# ML estimates for materials that may not exist (not calculations)

ML-r²SCAN predicts that the (100) face of SrCaC₂O₆ in I4̄3m has a surface energy per unit area of 0.6 J/m^2.
ML-r2SCAN+rVV10 predicts that the (010) face of Li₁₀HfCu₆Au₆S₄ in Ibam has a surface energy per unit area of 0.6 J/m^2.
ML-r2SCAN+rVV10 predicts that the (110) surface of K4IrCuSn9 in I4mm has a surface energy per unit area of 0.4 J/m^2.
ML-r²SCAN gives the (011̄1) face of ZnLa₂Mg₁₆ in R3m a surface energy per unit area of 0.9 J/m^2.
ML-r²SCAN gives the (0001) surface of Hf6N in R-3 a surface energy per unit area of 2.1 J/m^2.
ML-r²SCAN predicts that the (110) face of ZrScTc₂ in Fm3̄m has a surface energy per unit area of 2.0 J/m^2.
ML-r²SCAN gives the (0001) face of SrAu₆Ge₃ in R3 a surface energy per unit area of 0.6 J/m^2.
ML-r²SCAN predicts that the (011̄2) face of Pt₄Ir₂Cu in R3̄m has a surface energy per unit area of 2.1 J/m^2.
ML-r²SCAN predicts that the (102) face of Cs₄NF₃ in P2₁2₁2 has a surface energy per unit area of 0.2 J/m^2.
ML-r2SCAN+U predicts that the (011) face of β-zinc(II) oxalate has a surface energy per unit area of 0.3 J/m^2.
ML-r2SCAN+rVV10 predicts that the (010) face of Rb₃EuBr₆ in P2/m has a surface energy per unit area of 0.2 J/m^2.
ML-r²SCAN predicts that the (1110) face of Pd₆AlSe₂ in I4̄m2 has a surface energy per unit area of 0.9 J/m^2.